Rough figures, taken from calculations and perturbed at random

1. ferroelectric orthorhombic hafnium oxide, yttrium-strontium pair (Y<sub>Hf</sub>–Sr<sub>Hf</sub>): approximate HSE transition level below conduction band (0/-1) 4.8 eV
2. bixbyite indium oxide, silicon-molybdenum pair (Si<sub>In</sub>–Mo<sub>In</sub>): approximate HSE transition level below conduction band (+3/+2) 0.3 eV
3. cubic scandium oxide (Ia-3), vacancy-zirconium pair (V<sub>O</sub>–Zr<sub>Sc</sub>): approximate HSE transition level below conduction band (+2/+1) 2 eV
4. zinc-blende SiGe, vacancy-boron pair (V<sub>Si</sub>–B<sub>Ge</sub>), an ordered alloy: approximate HSE transition level below conduction band (-1/-2) 0.36 eV
5. wurtzite beryllium oxide (P6<sub>3</sub>mc), beryllium monovacancy: approximate HSE transition level below conduction band (-1/-2) 7.42 eV